Machine-learning estimates, not calculations

4H-SiC, Na_i defect next to an empty Si lattice site by ML-estimated HSE06 (remark: shallow levels aren't counted) => -2/-3 ionization level above the VBM 2.48 eV
2H-AlN, N_i interstitial next to interstitial sodium by ML-predicted HSE06 => energy released by the reaction N_i(0) + Na_i(+1) → N_i–Na_i(+1) 0.47 eV
baddeleyite-type HfO2, complex of an Al_Hf substitution and an O_i interstitial by ML-estimated HSE06 (remark: shallow levels aren't counted) => energy of the -1/-3 transition above the valence band top 2.78 eV
C-type Sc2O3, S at a site normally held by O adjacent to one La atom in place of a host Sc atom by surrogate HSE06 (remark: shallow levels aren't counted) => location of ε(-1/-2) above the valence band edge 5.62 eV
alpha-Al2O3, Ba on Al's site next to La on Al's site by surrogate HSE06 (remark: shallow levels aren't counted) => 0/-1 charge-state transition energy above the VBM 1.79 eV
hexagonal La2O3, C on interstitial sites in the 0 charge state by ML-estimated HSE06 => migration barrier 1.73 eV
hafnon, HfSiO4, C substituting for Si next to S replacing an O atom by surrogate HSE06 => binding energy (attraction positive) for C_Si(-2) + S_O(0) → C_Si–S_O(-2) 1.46 eV
wurtzite GaN, complex of a Nb atom occupying a Ga site and Sc substituting for Ga by estimated HSE06 => binding energy (attraction positive) for Nb_Ga(0) + Sc_Ga(0) → Nb_Ga–Sc_Ga(0) 0.22 eV
bulk 2H-WS2, complex of B replacing a W atom and Ta at a W site by ML-predicted HSE06 => binding energy (positive if they attract) (B_W(0) + Ta_W(-1) → B_W–Ta_W(-1)) 0.25 eV
zinc-blende SiGe [F-43m], Ga substituting for Ge immediately neighbouring a single Sr atom replacing Ge, an ordered alloy by estimated HSE06 (remark: shallow levels aren't counted) => ε(+1/0) referenced to the valence band edge 0.16 eV
C-type Y2O3, Hf at a site normally held by Y in the first coordination shell of a single Ga atom replacing O by ML-estimated HSE06 => energy gain upon Ga_O(-1) + Hf_Y(-1) → Ga_O–Hf_Y(-2) 0.86 eV
β-Ga2O3, K_Ga-Li_i pair by ML-HSE06 => reaction energy gain for K_Ga(-1) + Li_i(+1) → K_Ga–Li_i(0) 0.89 eV
HfZrO4 [Pc], Na at a Hf site next to substitutional Ti on the Zr sublattice, an ordered alloy by ML-HSE06 (remark: shallow levels aren't counted) => transition level above valence band (+1/0) 0.75 eV
anatase TiO2, W_Ti-H_i complex by estimated HSE06 (remark: shallow levels aren't counted) => E(+2/+1) − E_VBM 3.42 eV
crystalline InGaZnO4, with Ga and Zn ordered in rows, Mg on Ga's site next to Na on Ga's site by ML-estimated HSE06 => neutral complex dissociation energy 0.66 eV
fluorite CaF2, Ga in place of one Ca atom paired with Ta on the Ca site by estimated HSE06 (remark: shallow levels aren't counted) => energy of the +4/+3 transition above the valence band top 3.87 eV